Neural-network predictions for real and hypothetical materials.

At the ML-DFT-PBEsol level, FeSe<sub>2</sub> (space group P-3m1) shows a phonon-limited resistivity at 300 K of 52 μΩ cm.